Estimates for ideal, clean interfaces

Calculations on a RuAl(110) coating on BaF<sub>2</sub>(110) with estimated r2SCAN+rVV10 (remark: this method failed a lab check: a work of adhesion's change between two substrates) yield an ideal work of separation of 0.41 J/m^2.
With estimated r2SCAN+rVV10, we obtain for Ag(110) grown on Sr<sub>2</sub>Sn(001) (remark: this method failed a lab check: work of separation) an ideal work of separation of 1.37 J/m^2.
Calculations on a Re(0001) coating on V<sub>2</sub>C(110) with estimated r2SCAN+rVV10 (remark: this method has passed no lab check, and failed one on pairs that react) yield an ideal work of separation of 4.97 J/m^2.
Calculations on CrB<sub>4</sub>(101) grown on SrRuO<sub>3</sub>(010) with estimated r2SCAN+rVV10 yield an ideal work of separation of 3.21 J/m^2.
Calculations on Pm-3m MgPd(100) on R-3m B6As(10-11) with estimated r2SCAN+rVV10 (remark: this method failed a lab check: work of separation) yield an ideal work of separation of 2.9 J/m^2.
Calculations on TeO<sub>2</sub>(100) grown on CuBSe<sub>2</sub>(110) with estimated r2SCAN+rVV10 yield an ideal work of separation of 0.36 J/m^2.
Calculations on CsAu(100) grown on AgCoO<sub>2</sub>(10-10) with estimated r2SCAN+rVV10 yield an ideal work of separation of 0.83 J/m^2.
Calculations on Mo<sub>3</sub>Te<sub>4</sub>(01-12) grown on CdGeAs<sub>2</sub>(110) with estimated r2SCAN+rVV10 (remark: this method failed a lab check: work of separation) yield an ideal work of separation of 0.6 J/m^2.